Please note that all values here are machine-learned estimates of the indicated method's results, not actual calculations or measurements. Some random noise has been added.

ML-estimated DFT (r2SCAN) predicts the interface segregation energy (lowest-energy interface site minus semiconductor bulk site) for chromium at an interstitial site placed at the PtGe (MnP type)-on-Si(111) interface (remark: an idealized interface) to be about -1.48 eV.
The predicted film-substrate work of separation (including relaxation, with the impurity remaining on the surface where it is more stable) for the Al₃Sc(111)/B-terminated aluminium diboride-type HfB₂(0001) stack with 4.5 carbon atoms per square nanometre between the layers (remark: this method has passed no lab check, and failed one on pairs that react), using ML-estimated r2SCAN+rVV10, is 3.5 J m-2.
According to ML-estimated hybrid DFT (HSE06), the incremental binding energy (separate cluster and interstitial minus the combined complex, all neutral) for Si-I containing interstitial platinum attached to a vacancy with four Sn on neighbouring lattice sites equals 1.50 eV.
ML-estimated DFT (r2SCAN) predicts the segregation energy for one arsenic atom in place of a host Si atom at the SiGe(100) face beneath a layer of amorphous Al₀.₆Hf₀.₄O₁.₇ (remark: an idealized interface; a learned potential made the glass) to be -0.46 eV.
Q: What is the ML-estimated hybrid DFT (HSE06) E$_b$ for neutral pair from neutral constituents (> 0 is attractive) for the (Sc$_{i}$–v$_{O}$) defect complex in rutile germanium dioxide? A: about 0.9 eV.
Applied to Mn on Zr's site next to interstitial B in ZrSiO4 (I41/amd), ML-estimated hybrid DFT (HSE06) gives the binding energy (positive if they attract) (between neutral defects) as 6.88 eV.
Within the ML-estimated hybrid DFT (HSE06) approximation, the interstitial detachment energy (cost of moving the added interstitial far from the cluster, all species neutral) for an interstitial tantalum atom trapped by a vacancy whose nearest neighbours include three Bi in α-germanium takes the value 1.23 eV.
ML-estimated hybrid DFT (HSE06) predicts the E_bind (positive = bound) for neutral defects for Fe on Si's site next to Mo on Si's site in Si2N2O (Cmc21) to be 2.19 eV.
For reference, the ML-estimated hybrid DFT (HSE06) association energy (positive = bound) for neutral defects for the Liᵢ-Cᵢ complex in θ-Al₂O₃ is 2.9 eV.
If ML-estimated hybrid DFT (HSE06) is used for the complex formed when an interstitial aluminum atom joins a vacancy decorated with one C on adjacent substitutional sites in diamond-cubic Ge (Fd-3m), the resulting neutral-interstitial binding energy is about 6.0 eV.
Going by ML-estimated hybrid DFT (HSE06), the association energy (positive = bound) for neutral defects for a Sb-for-Si substitution complexed with a C-for-Si substitution in zinc-blende Si₀.₅Ge₀.₅ (ordered alloy structure) should be 0.1 eV.
For a system consisting of the W_Al-Auᵢ associate in θ-Al₂O₃ (C2/m, no. 12), the ML-estimated hybrid DFT (HSE06) binding energy (positive if they attract) (between neutral defects) is about 1.0 eV.
